Estimates from a network trained on simulations for materials that may not exist.

When Cu2MgGeSe4 [I-4, tetragonal] is calculated with ML-r²SCAN, the lattice vibrational free energy at 50 K is 28.8 meV per atom.
When Cs2KBiCl6 [Fm-3m, cubic] is calculated with ML-r²SCAN shifted to the HSE06 gap with spin–orbit coupling, the direct contribution to the absorption coefficient at 589 nm is 0.0 per μm.
We ran ML-r²SCAN on Ta3W2Pd [P4/mmm] and found that its formation energy with SOC is -0.15 eV/atom.
When Pd3Sn (111) (Pm-3m)/BeS (111)A (F-43m), fit 2 is calculated with ML-r²SCAN+rVV10, the minimum distance across the interface d_min is 2.30 Å.
When Nb2RuPdPb2 [I-42d, tetragonal] (absolute temperature 300 K) is calculated with ML-r²SCAN, the median mean free path of heat-carrying phonons is 76 nm.
When Y2SiPt3In4 [P-4m2, tetragonal] is calculated with ML-r²SCAN, the ρ × λ (worst axis) is 27.8 ×10⁻¹⁶ Ω m².
When SrTaSe4 [C2/m, monoclinic] is calculated with ML-r²SCAN+rVV10, the imaginary dielectric function ε2 (interband only) at 1.25 eV is 3.69.
When SiIrO4 [Pmma] is calculated with ML-r²SCAN, the mass per unit volume is 7.86 g/cc.